Estimated by a model fitted to DFT

ML-predicted HSE06 predicts that the first-neighbour pair formed by the Hf monovacancy and an interstitial N atom in monoclinic HfO2 (remark: shallow levels aren't counted) has a transition level for +1/-1 relative to the VBM of 1.95 eV.